Surrogate-model predictions

HoAs(100)/Al(110) junction | surrogate r2SCAN+rVV10 | work of separation 1.3 J/m²
BaCu₂S₂(100)/KHoS₂(0001) junction | surrogate r2SCAN+rVV10 | work of separation 0.63 J/m²
LiPd(10-10)/KF(100) junction | surrogate r2SCAN+rVV10 (remark: this method failed a lab check: work of separation) | work of separation 0.42 J/m²
Y₅Si₃(10-10)/TiTc(110) junction | surrogate r2SCAN+rVV10 | work of separation 3.62 J/m²
P-43m Cu3TaSe4(100) on F-43m GaP(100) | surrogate r2SCAN+rVV10 | work of separation 1.08 J/m²
C2/m CuAl(11-2) on P63/mmc Nb4AlC3(0001) | surrogate r2SCAN+rVV10 | work of separation 3.81 J/m²
tetragonal MoO₂(100)/Na₂PtO₂(011) junction | surrogate r2SCAN+rVV10 (remark: this method failed a lab check: work of separation) | work of separation 0.99 J/m²
NbP(001)/BaTe(100) junction | surrogate r2SCAN+rVV10 (remark: this method failed a lab check: work of separation) | work of separation 1.41 J/m²